Surrogate-model predictions

| Formula | Symmetry | Case | Method | Remark | Result |
|---|---|---|---|---|---|
| ZnS | - | +1 state of interstitial W, zinc-blende | ML-predicted r2SCAN | - | migration barrier 1.02 eV |
| SnO2 | P42/mnm | Pd migration by the interstitial mechanism, rutile, charge 0 | estimated r2SCAN | - | kinetic barrier to long-range diffusion 0.33 eV |
| In2O3 | Ia-3 | +1 state of the Mn_In–V_In complex, bixbyite | ML-HSE06 | - | long-range migration barrier 2.7 eV |
| monoclinic HfO2 | - | Sn_Hf-Co_i complex | surrogate HSE06 | - | energy released by the reaction Sn_Hf(0) + Co_i(0) → Sn_Hf–Co_i(0) 0.31 eV |
| TaC | Fm-3m | Ga_Ta with a neighbouring V_Ta, rock-salt | surrogate r2SCAN | - | activation energy for migration 4.73 eV |
| 4H-SiC | - | nearest-neighbor pair of Se substituting for Si and P at a Si site | ML-estimated HSE06 | - | binding energy (positive if they attract) (Fermi level at mid-gap) -0.67 eV |
| fluorite CeO2 | - | Sn on the Ce site paired with an extra, interstitial Be atom | estimated HSE06 | - | binding energy in the neutral charge state 0.94 eV |
| InGaZnO4 | P2/m | empty Ga lattice site adjacent to Mn occupying one Zn site, an ordered alloy | estimated HSE06 | - | binding energy of the neutral pair 0.67 eV |
| wurtzite AlN | P63mc | B on Al's site next to Cl on N's site | ML-estimated HSE06 | shallow levels aren't counted | transition level above valence band (0/-1) 5.58 eV |
| wurtzite GaN | - | substitutional Ta on the Ga site and a single N interstitial on neighbouring sites | ML-HSE06 | - | binding energy with the Fermi level at the valence band's top -1.41 eV |
| quartz-type GeO2 | - | boron substituting for germanium paired with a barium atom occupying a germanium site | ML-HSE06 | shallow levels aren't counted | 0/-1 level, VBM-referenced 2.02 eV |
| antiferrodistortive SrTiO3 | - | Al on Sr's site next to Mg on Ti's site | ML-HSE06 | - | binding energy for E_F pinned at the conduction band's bottom 0.11 eV |
| zinc-blende BN | - | complex of Cu on the B site and Ga on the B site | ML-predicted HSE06 | shallow levels aren't counted | transition level above valence band (+1/0) 0.23 eV |
| rutile TiO2 | P42/mnm | Sb_Ti substitutional defect paired with an extra Co atom between lattice sites at nearest-neighbour distance | estimated HSE06 | - | binding energy (positive if they attract) (between neutral defects) 0.11 eV |
| β-Ga2O3 | C2/m | Ti substituting for Ga and substitutional As on the O site side by side | estimated HSE06 | - | binding energy (positive if they attract) (As_O(+1) + Ti_Ga(+1) → As_O–Ti_Ga(+2)) -0.28 eV |
| zinc-blende GaP | - | complex of Se in place of one P atom and a missing P atom | ML-estimated HSE06 | - | pair binding energy at total charge +2 -0.11 eV |
| α-quartz SiO2 | - | sulfur at an oxygen site paired with an iron interstitial | ML-estimated HSE06 | - | binding energy for all-neutral constituents 0.33 eV |
| wurtzite BeO | - | H_i-Na_i complex | ML-estimated HSE06 | - | binding energy, neutral complex from neutral partners 5.25 eV |
| corundum (Al2O3) | - | nearest-neighbor pair of N substituting for O and substitutional In on the Al sublattice | ML-HSE06 | - | binding energy of the pair in charge state +1 0.3 eV |
| hexagonal La2O3 | - | Ti on the La site paired with a H atom at an interstitial site | ML-HSE06 | shallow levels aren't counted | E(+2/0) − E_VBM 3.25 eV |
| YOF | - | +1 state of interstitial B atoms, rhombohedral | surrogate HSE06 | - | migration energy 1.45 eV |
| zircon-type ZrSiO4 | - | interstitial vanadium diffusion, charge state +2 | ML-r2SCAN meta-GGA | - | migration barrier 0.87 eV |
| silicon | - | complex of Ru at a Si site and interstitial Cr | ML-estimated HSE06 | - | charge-conserving binding energy for Ru_Si(+1) + Cr_i(+1) → Ru_Si–Cr_i(+2) 0.34 eV |
| beta-Si3N4 | P63/m | Zr_Si substitutional defect with P substituting for Si as its nearest neighbour | ML-estimated HSE06 | - | neutral binding energy 1.32 eV |
| hafnon, HfSiO4 | - | Hf on Si's site next to interstitial K | estimated HSE06 | - | reaction energy gain for Hf_Si(-2) + K_i(-1) → Hf_Si–K_i(-3) 0.84 eV |
| m-ZrO2 | - | P_Zr-V_Zr pair | ML-predicted HSE06 | - | equilibrium binding energy at the host's own trapped hole's level 0.57 eV |
| zinc-blende InP | - | Li_In-H_i complex | surrogate HSE06 | shallow levels aren't counted | transition level above valence band (0/-1) 0.09 eV |
| HfZrO4 | Pc | substitutional B on the Zr site adjacent to a single Sr atom replacing Zr, an ordered alloy | ML-estimated HSE06 | - | charge-conserving binding energy for B_Zr(0) + Sr_Zr(0) → B_Zr–Sr_Zr(0) 1.74 eV |
| wurtzite ZnO | - | Ga on O's site next to Mg on Zn's site | estimated HSE06 | shallow levels aren't counted | transition level below conduction band (+3/+1) 1.52 eV |
| periclase (MgO) | - | Li_i interstitial beside interstitial Cr | estimated HSE06 | - | pair binding energy (Cr_i(+2) + Li_i(+1) → Cr_i–Li_i(+3)) -0.64 eV |
| zinc-blende GaAs | - | Li on Ga's site next to O on As's site | surrogate HSE06 | - | binding energy for Li_Ga(-1) + O_As(+1) → Li_Ga–O_As(0) 1.51 eV |
| litharge-type SnO | - | one K atom in place of a host Sn atom immediately neighbouring P occupying one O site | surrogate HSE06 | shallow levels aren't counted | transition level above valence band (0/-1) 0.45 eV |